ML estimates for real and hypothetical materials

We ran ML-r2SCAN+U on MgMnIn2O6 (space group P2_1/c, monoclinic) and found that its energy offset ΔE to the next same-spin valence band is 0.002 eV. We ran ML-r2SCAN+rVV10 on Sc2Cr3O12 (space group P-1, triclinic) and found that its energy offset ΔE to the next same-spin valence band is 0.009 eV. We ran ML-r2SCAN meta-GGA on Mg6MnP5 (space group P6_3/mcm, hexagonal) and found that its energy offset ΔE to the next same-spin valence band is 0.004 eV. We ran ML-r2SCAN meta-GGA on InCoScS3 (space group P2_1/m, monoclinic) and found that its energy offset ΔE to the next same-spin valence band is 0.126 eV. When Bi2SrMnSe4Cl2 (space group C2/m, monoclinic) is calculated with ML-r2SCAN meta-GGA, the energy offset ΔE to the next same-spin valence band is 0.093 eV. We ran ML-r2SCAN+U on SrCo(CO3)2 (space group P-1, triclinic) and found that its energy offset ΔE to the next same-spin valence band is 0.178 eV. When ZnNiGeO4 (space group Cmcm, orthorhombic) is calculated with ML-r2SCAN+U, the energy offset ΔE to the next same-spin valence band is 0.071 eV. When CeMoBO6 (space group P2_1/c, monoclinic) is calculated with ML-r2SCAN+U, the energy offset ΔE to the next same-spin valence band is 0.000 eV. We ran ML-r2SCAN meta-GGA on As2BeMnS4Cl2 (space group C2/m, monoclinic) and found that its energy offset ΔE to the next same-spin valence band is 0.041 eV. When Ba2Cu(PO4)2 (space group C2/m, monoclinic) is calculated with ML-r2SCAN meta-GGA, the energy offset ΔE to the next same-spin valence band is 0.465 eV. When CuGeSiO5 (space group P21/m) is calculated with ML-r2SCAN+U, the energy offset ΔE to the next same-spin valence band is 0.003 eV. We ran ML-r2SCAN+U on Sr2MnF6 (space group P-3m1, trigonal) and found that its energy offset ΔE to the next same-spin valence band is 0.042 eV. We ran ML-r2SCAN meta-GGA on Cs2PuO2(SO4)2 (space group P2_1/c, monoclinic) and found that its energy offset ΔE to the next same-spin valence band is 0.001 eV. When TlBaVS4 (space group P2_1/m, monoclinic) is calculated with ML-r2SCAN+rVV10, the energy offset ΔE to the next same-spin valence band is 0.016 eV. When Ca9Cd2NiCl24 (space group R-3, rhombohedral) is calculated with ML-r2SCAN+rVV10, the energy offset ΔE to the next same-spin valence band is 0.008 eV. When LiFeAl4O8 (space group F-43m) is calculated with ML-r2SCAN+U, the energy offset ΔE to the next same-spin valence band is 0.006 eV.